Predictions of a model fitted to DFT for materials that may not exist (not calculations)

With ML-evGW0, we obtain for MgTe6O13 in R-3 a predicted E_g of 5.1 eV.
Calculations on TlIn2NiF8 in P2/m with ML-HSE yield a predicted E_g of 1.6 eV.
With ML-HSE, we obtain for CsGeTe2 in P4_2nm a predicted E_g of 1.4 eV.
Calculations on SrNaVTe3 in P2_1/m with ML-HSE yield a predicted E_g of 0.1 eV.
Calculations on Rb2ZnGeS4 in P4_2/m with ML-HSEsol yield a predicted E_g of 3.7 eV.
With ML-HSE, we obtain for TiCaSi3 in Fmmm a predicted E_g of 0.0 eV.
With ML-HSE06+D3, we obtain for As15Pt2S16Cl15 in P1 a predicted E_g of 2.1 eV.
With ML-HSE06 with spin-orbit coupling, we obtain for LiNaSe in Pmmn a predicted E_g of 3.4 eV.
Calculations on SrSnN2 in Pna2_1 with ML-HSE yield a predicted E_g of 2.3 eV.
With ML-HSE, we obtain for Rb3PtO2 in Pnnm a predicted E_g of 1.7 eV.
With ML-HSE06 with spin-orbit coupling, we obtain for Ag2Ga2Se3S in C2 a predicted E_g of 1.6 eV.
With ML-HSE, we obtain for NaBi5P4O18 in Cm a predicted E_g of 5.0 eV.
Calculations on RbNaCrSe2 in P2_1/m with ML-HSE06 with spin-orbit coupling yield a predicted E_g of 2.2 eV.
With ML-HSE, we obtain for Cs8Cu2ClF13 in P-62m a predicted E_g of 2.8 eV.
With ML-G0W0 with spin-orbit coupling, we obtain for Ag2MgGeS4 in Pc a predicted E_g of 2.8 eV.
With ML-HSE, we obtain for CsNbB2O6 in Pmn2_1 a predicted E_g of 4.9 eV.
With ML-HSE, we obtain for Li4H12InN in P2_1/c a predicted E_g of 4.3 eV.
Calculations on Cs2Rb3Ag3I8 in I-43m with ML-HSE yield a predicted E_g of 3.7 eV.
With ML-HSE, we obtain for In2SnSe3 in P2_1/m a predicted E_g of 0.7 eV.
Calculations on HfNTe in Pmmn with ML-HSE yield a predicted E_g of 0.0 eV.
With ML-HSE, we obtain for Lu3Po2Ru2Se3Br15 in P2_1/c a predicted E_g of 2.0 eV.
With ML-DD-RSH-CAM with spin-orbit coupling, we obtain for BaAl4O7 in C2/c a predicted E_g of 7.8 eV.
Calculations on LaMgIrSi2 in I-4m2 with ML-HSE yield a predicted E_g of 0.0 eV.
Calculations on PdIn31Sn16S16 in C2 with ML-HSE yield a predicted E_g of 0.0 eV.
With ML-HSE, we obtain for BaSr3La6Se9S3 in C2/m a predicted E_g of 0.0 eV.
With ML-HSE, we obtain for ZnFeNi8Te4Rh4 in P4/mmm a predicted E_g of 0.0 eV.
With ML-HSE, we obtain for BaSc2F8 in C2/m a predicted E_g of 8.3 eV.
Calculations on CdVSiO5 in C2/c with ML-HSE yield a predicted E_g of 2.5 eV.
With ML-HSE, we obtain for Au2IrO4 in Pbca a predicted E_g of 0.0 eV.
With ML-HSE, we obtain for C24H34Cl4N2O4Ti in P-1 a predicted E_g of 3.4 eV.
With ML-HSE, we obtain for Hf2TiO6 in P4_2/mnm a predicted E_g of 4.3 eV.
With ML-HSE, we obtain for K2NaScO3 in P1 a predicted E_g of 4.3 eV.